Surrogate-model predictions

Q: What does ML-predicted hybrid DFT (HSE06) give for an In–In defect pair (In_Sn–In_Sn) in tetragonal rutile SnO2?
A: The binding energy (> 0 is attractive) for (In_Sn-In_Sn)[-] from In_Sn[-] + In_Sn[0] is 0.34 eV.

Task: estimate the ML-estimated hybrid DFT (HSE06) result for a Hf–W defect pair (Hf_Ga–W_Ga) in β-Ga2O3.
Answer: binding energy (> 0 is attractive) for (Hf_Ga-W_Ga)[3+] from Hf_Ga[+] + W_Ga[2+] -0.67 eV

Q: What does ML-hybrid DFT (HSE06) give for a Sn–H defect pair (Sn_Ti–H_i) in rutile (TiO2)?
A: The binding energy (> 0 is attractive) for (Sn_Ti-H_i)[0] from Sn_Ti[0] + H_i[0] is -0.07 eV.

Q: What does ML-hybrid DFT (HSE06) give for a Se–B defect pair (Se_N–B_i) in h-BN [P6_3/mmc, no. 194] (remark: shallow levels aren't counted)?
A: The (+/0) charge transition level above the VBM is 2.52 eV.

Task: estimate the surrogate hybrid DFT (HSE06) result for migration of the Mo interstitial in GaSb (charge state 0).
Answer: migration barrier 1.13 eV

Task: estimate the estimated hybrid DFT (HSE06) result for a Hf–K defect pair (Hf_Be–K_i) in bromellite (BeO) (remark: shallow levels aren't counted).
Answer: (+/-) charge transition level above the VBM 7.68 eV

Task: estimate the surrogate hybrid DFT (HSE06) result for a Ti–Cr defect pair (Ti_Si–Cr_i) in 4H-SiC.
Answer: binding energy (> 0 is attractive) for neutral defects 1.13 eV

Task: estimate the ML-predicted hybrid DFT (HSE06) result for Ga on O's site next to Sr on Ge's site in rutile GeO2 [P42/mnm] (remark: shallow levels aren't counted).
Answer: (+/-) charge transition level above the VBM 2.71 eV

Q: What does ML-predicted hybrid DFT (HSE06) give for a C–Cl defect pair (C_O–Cl_i) in hexagonal La2O3 [P-3m1, no. 164] (remark: shallow levels aren't counted)?
A: The (7+/5+) charge transition level below the CBM is 3.78 eV.

Task: estimate the ML-predicted hybrid DFT (HSE06) result for a Ca–P defect pair (Ca_In–P_Ga) in InGaZnO4 [P2/m, no. 10] (alloy in an ordered configuration).
Answer: binding energy (> 0 is attractive) for Fermi level at the conduction band minimum 0.65 eV

Task: estimate the estimated hybrid DFT (HSE06) result for a B–F defect pair (B_Zr–F_O) in HfZrO4 [Pc, no. 7] (alloy in an ordered configuration).
Answer: binding energy (> 0 is attractive) for Fermi level at the host's own trapped hole's level 0.37 eV

Task: estimate the estimated hybrid DFT (HSE06) result for a vacancy–K defect pair (V_O–K_i) in bixbyite In2O3.
Answer: binding energy (> 0 is attractive) for Fermi level at the host's own trapped hole's level -0.59 eV

Task: estimate the surrogate hybrid DFT (HSE06) result for La on Sr's site next to Re on Sr's site in tetragonal SrTiO3 [I4/mcm].
Answer: binding energy (> 0 is attractive) for Fermi level in the middle of the gap -0.09 eV

Q: What does ML-estimated DFT (r2SCAN) give for migration of the Zr interstitial in ZnTe (charge state 0)?
A: The migration barrier is 1.36 eV.

Task: estimate the surrogate hybrid DFT (HSE06) result for a Re–vacancy defect pair (Re_Ga–V_Ga) in GaN (remark: shallow levels aren't counted).
Answer: (-/2-) charge transition level above the VBM 2.84 eV

Q: What does ML-estimated hybrid DFT (HSE06) give for a F–Mn defect pair (F_i–Mn_i) in monoclinic HfO2?
A: The binding energy (> 0 is attractive) for (F_i-Mn_i)[0] from F_i[-] + Mn_i[+] is 0.64 eV.